Estimated by a model fitted to DFT

We ran ML-estimated r2SCAN+rVV10 on R-3m NaHF2(01-12) on R-3m KTbS2(10-14) and found that its work of separation is 0.37 J/m².

We ran ML-estimated r2SCAN+rVV10 on Nb₅Se₄(110)/Ni₃C(101̄4) and found that its work of separation is 2.38 J/m².

We ran ML-estimated r2SCAN+rVV10 on LaGa₂(0001)/Cu₃Al(001) and found that its work of separation is 2.65 J/m².

When Zr₂InN(0001)/V₈N(100) is calculated with ML-estimated r2SCAN+rVV10, the work of separation is 4.48 J/m².

When CuZn(110) in contact with B-terminated ZrB₂(0001) is calculated with ML-estimated r2SCAN+rVV10 (remark: this method has passed no lab check, and failed one on pairs that react), the work of separation is 3.66 J/m².

We ran ML-estimated r2SCAN+rVV10 on Ni₂Ge(001)/Ca(111) and found that its work of separation is 2.77 J/m².

When WN(0001)/Pd₅B₂(100) is calculated with ML-estimated r2SCAN+rVV10, the work of separation is 4.78 J/m².

We ran ML-estimated r2SCAN+rVV10 on HfIr₃(100)/Be(0001) and found that its work of separation is 5.36 J/m².

When VB₂(101̄2)/GaP(110) is calculated with ML-estimated r2SCAN+rVV10 (remark: this method failed a lab check: work of separation), the work of separation is 2.19 J/m².

When F-43m CuBr(111)A on R-3m KSmS2(0001) is calculated with ML-estimated r2SCAN+rVV10, the work of separation is 0.38 J/m².

We ran ML-estimated r2SCAN+rVV10 on P4/mmm CoPt(100) on P21/m HfS3(001) (remark: this method failed a lab check: work of separation) and found that its work of separation is 2.17 J/m².

When Pmmn Cu3Ge(001) on R-3m CsICl2(01-12) is calculated with ML-estimated r2SCAN+rVV10 (remark: this method failed a lab check: work of separation), the work of separation is 0.44 J/m².

When Cd(0001) on Ti2N(101) (anti-rutile structure) is calculated with ML-estimated r2SCAN+rVV10 (remark: this method has passed no lab check, and failed one on pairs that react), the work of separation is 2.1 J/m².

We ran ML-estimated r2SCAN+rVV10 on LuS(100)/FeSi(100) (remark: this method failed a lab check: work of separation) and found that its work of separation is 2.53 J/m².

We ran ML-estimated r2SCAN+rVV10 on Cr₃C(010)/YH₂(110) and found that its work of separation is 2.69 J/m².

When Fm-3m LaTe(100) on C2/m Y2Si2O7(010) is calculated with ML-estimated r2SCAN+rVV10 (remark: this method failed a lab check: work of separation), the work of separation is 0.82 J/m².

We ran ML-estimated r2SCAN+rVV10 on cubic GeTe(110)/cubic CuI(110) and found that its work of separation is 0.61 J/m².

When LaMg(111)/Bi₄Se₃(0001) is calculated with ML-estimated r2SCAN+rVV10, the work of separation is 2.84 J/m².

When Cc Cu2SiSe3(010) on P21/c Ca3WO6(010) is calculated with ML-estimated r2SCAN+rVV10, the work of separation is 1.46 J/m².

When Fm-3m Pt(111) on R-3m Ba3V2O8(0001) is calculated with ML-estimated r2SCAN+rVV10 (remark: this method failed a lab check: work of separation), the work of separation is 0.58 J/m².

When hexagonal Co(101̄1)/V(100) is calculated with ML-estimated r2SCAN+rVV10, the work of separation is 4.47 J/m².

When CaS(100)/Te₂SO₇(010) is calculated with ML-estimated r2SCAN+rVV10, the work of separation is 0.17 J/m².

We ran ML-estimated r2SCAN+rVV10 on Bi(0001) in contact with NaTaO₃(010) (remark: this method failed a lab check: a work of adhesion's change between two substrates) and found that its work of separation is 0.33 J/m².

We ran ML-estimated r2SCAN+rVV10 on hexagonal Co(0001)/Fe₄N(111) and found that its work of separation is 5.13 J/m².

We ran ML-estimated r2SCAN+rVV10 on AgInSe₂(110)/WSe₂(0001) and found that its work of separation is 0.23 J/m².

We ran ML-estimated r2SCAN+rVV10 on Ag₂BaGeS₄(100)/InSe(0001) [P6₃/mmc] and found that its work of separation is 0.25 J/m².

When PaN(100)/SrHfO₃(010) is calculated with ML-estimated r2SCAN+rVV10 (remark: this method failed a lab check: work of separation), the work of separation is 1.89 J/m².

When YF₃(010)/InSb(100) is calculated with ML-estimated r2SCAN+rVV10, the work of separation is 0.28 J/m².

When FeSe₂(010)/rhombohedral CuAlO₂(011̄2) is calculated with ML-estimated r2SCAN+rVV10, the work of separation is 0.47 J/m².

We ran ML-estimated r2SCAN+rVV10 on FeAl₃Si₂(100)/InS(010) (remark: this method failed a lab check: work of separation) and found that its work of separation is 1.3 J/m².

We ran ML-estimated r2SCAN+rVV10 on Pm-3m Ti3AlN(110) on P-3m1 Ag2F(01-11) and found that its work of separation is 3.68 J/m².

We ran ML-estimated r2SCAN+rVV10 on Os(0001)/CsPbF₃(110) (remark: this method failed a lab check: work of separation) and found that its work of separation is 0.92 J/m².